Approximate values from a learned model for materials that may not exist (not first-principles results).

compound, symmetry, case, functional, remark, result
W2IrS8, "P-3m1, no. 164", -, ML-r2SCAN+rVV10, without LO-TO splitting, maximum zone-center phonon frequency (no LO-TO splitting) 476 cm^-1
ordered YS0.5Se0.5, "R-3m, no. 166", -, ML-r2SCAN+rVV10, -, rigidity modulus 46.0 GPa
GaMnSi, "P4/mmm, no. 123", -, "ML-r2SCAN, quasi-harmonic to first order", -, r²SCAN orientation-averaged coefficient of linear thermal expansion at room temperature 10.6 ppm/°C
V2ScAgO7(30-1) surface, "C2, no. 5", -, ML-r²SCAN, -, IP 6.72 eV
Pd3Ir electrode on ZrO2, -, -, ML-r²SCAN, a learned potential made the glass, unrelaxed work of adhesion 1.27 J/m²
fluorite-type SrF2 (110)–CuZn (110) interface, -, -, ML-r2SCAN+rVV10 with HSE06 band edges, -, n-type Schottky barrier 3.88 eV
crystalline PtInN2 electrode on HfO2, -, -, ML-r²SCAN, a learned potential made the glass, unrelaxed work of adhesion 1.70 J/m²
Ca3BiI3, I4132, -, ML-r2SCAN+rVV10, -, valence-band hole effective mass 1.49 m_e
Ga0.26Sb0.06Se0.68 glass, -, -, ML-r2SCAN+rVV10, a learned potential made the glass, formation energy -0.39 eV atom⁻¹
YScS3, P21/m, S on Y's site, ML-r2SCAN+rVV10 with HSE06 band edges, further charges may be stable, acceptor ionization energy (-/0) 0.96 eV
amorphous B58Si42 oxynitride with 42% N, -, -, ML-r2SCAN+rVV10, a learned potential made the glass, mass per unit volume 2.19 g/cm^3
C19H20INO3, "P1, no. 1", T = 300 K, ML-r2SCAN+rVV10, -, monoisotopic lattice thermal conductivity 1.24 W m⁻¹ K⁻¹
InSn2LiO4, "Pmmn, no. 59", -, ML-r2SCAN+rVV10, -, valence-band hole effective mass 1.13 m_e
La2Te2S, "Pbcn, no. 60", -, ML-r2SCAN+rVV10, -, formation energy -2.12 eV atom⁻¹
BiYSr2O6, "Pbca, no. 61", -, ML-r2SCAN+rVV10, -, predicted electronic band gap 2.74 eV
TaN (100)/1L-InSe junction, -, -, ML-r2SCAN+rVV10 with HSE06 band edges, this method failed a lab check, n-type Schottky barrier 0.59 eV